Machine-learning estimates, not calculations

formula	space group	case	theory	remark	result
MgO	-	hafnium on the magnesium site paired with fluorine on the oxygen site	surrogate HSE06	shallow levels aren't counted	transition level above valence band (+1/0) 6.2 eV
alpha-Al2O3	R-3c	titanium on the aluminum site paired with phosphorus on the oxygen site	surrogate HSE06	shallow levels aren't counted	transition level above valence band (+5/+4) 0.3 eV
rhombohedral LaAlO3	R-3c	tin on the lanthanum site paired with barium on the lanthanum site	ML-estimated HSE06	shallow levels aren't counted	transition level above valence band (0/-2) 3.99 eV
HfO2	Pca21	Fe on Hf's site next to Lu on Hf's site	ML-estimated HSE06	shallow levels aren't counted	transition level above valence band (+1/0) 0.63 eV
beta-Ga2O3	-	interstitial sodium atom paired with fluorine on the oxygen site	ML-estimated HSE06	shallow levels aren't counted	transition level above valence band (+2/0) 4.16 eV
GaN	-	interstitial fluorine atom paired with selenium on the nitrogen site	surrogate HSE06	shallow levels aren't counted	transition level above valence band (+2/0) 0.23 eV
Si	-	substitutional calcium paired with substitutional boron	surrogate HSE06	shallow levels aren't counted	transition level above valence band (+1/0) 0.13 eV
AlN	-	selenium on the nitrogen site paired with calcium on the aluminum site	ML-predicted HSE06	shallow levels aren't counted	transition level above valence band (+4/+2) 0.35 eV
α-quartz SiO2	-	sodium on the silicon site paired with germanium on the silicon site	ML-estimated HSE06	shallow levels aren't counted	transition level above valence band (-2/-3) 4.03 eV
wurtzite BeO	P6_3mc	carbon on the oxygen site paired with carbon on the oxygen site	ML-predicted HSE06	shallow levels aren't counted	transition level above valence band (0/-1) 4.97 eV
zinc-blende ZnS	F-43m	lanthanum on the zinc site paired with carbon on the zinc site	estimated HSE06	shallow levels aren't counted	transition level above valence band (+1/-1) 2.47 eV
rutile TiO2	-	zirconium on the titanium site paired with scandium on the titanium site	surrogate HSE06	shallow levels aren't counted	transition level above valence band (+1/0) 0.31 eV
HfZrO4	Pc	Fe on Hf's site next to Y on Zr's site, an ordered alloy	ML-HSE06	shallow levels aren't counted	transition level above valence band (-1/-2) 1.34 eV
zinc-blende CdTe	F-43m	Li on Cd's site next to W on Cd's site	surrogate HSE06	shallow levels aren't counted	transition level above valence band (0/-1) 1.29 eV
hexagonal La2O3	P-3m1	molybdenum on the lanthanum site paired with potassium on the lanthanum site	ML-estimated HSE06	shallow levels aren't counted	transition level above valence band (-2/-3) 4.6 eV
4H-SiC	P63mc	Ti on Si's site next to interstitial Cu	ML-estimated HSE06	shallow levels aren't counted	transition level above valence band (+1/0) 2.4 eV
zinc-blende GaSb	F-43m	N on Sb's site next to a vacancy of Ga	ML-predicted HSE06	shallow levels aren't counted	transition level above valence band (-2/-3) 0.39 eV
cubic Y2O3	Ia-3	nitrogen on the oxygen site paired with nitrogen on the oxygen site	estimated HSE06	shallow levels aren't counted	transition level above valence band (+3/+2) 2.13 eV
cubic CeO2	-	missing cerium atom paired with iron on the cerium site	ML-predicted HSE06	shallow levels aren't counted	transition level above valence band (-4/-5) 2.32 eV
InP	-	interstitial manganese atom paired with an interstitial lithium atom	estimated HSE06	shallow levels aren't counted	transition level above valence band (+2/+1) 0.74 eV
β-Si3N4	P63/m	Fe on Si's site next to Re on Si's site	ML-HSE06	shallow levels aren't counted	transition level above valence band (0/-1) 2.95 eV
rutile GeO2	P42/mnm	Mg on Ge's site next to S on O's site	surrogate HSE06	shallow levels aren't counted	transition level above valence band (-1/-2) 2.05 eV